According to ML-DFT-r2SCAN, Ca8NiZn2 (C2/m) has a Poisson's ratio of 0.32.
According to ML-DFT-r2SCAN, SnGaCuS₄ (I4̄, no. 82) has a Poisson's ratio of 0.26.
At the ML-r2SCAN+rVV10 level, YBaAsS (R3m, no. 160) shows a Poisson's ratio of 0.24.
According to ML-DFT-r2SCAN, Ir₂Ag₄As₃ (Amm2, no. 38) has a Poisson's ratio of 0.39.
According to ML-r2SCAN+rVV10, BaPtBi3 (Pmn21) has a Poisson's ratio of 0.38.
According to ML-r2SCAN+rVV10, Sn₃Cu₆Mn₃Te₄Se₆S₂ (C2, no. 5) has a Poisson's ratio of 0.34.
According to ML-DFT-r2SCAN, Ir₃RhFe (P1̄, no. 2) has a Poisson's ratio of 0.28.
At the ML-DFT-r2SCAN level, Nb₄Ca₂BP₃ (P4̄m2, no. 115) shows a Poisson's ratio of 0.28.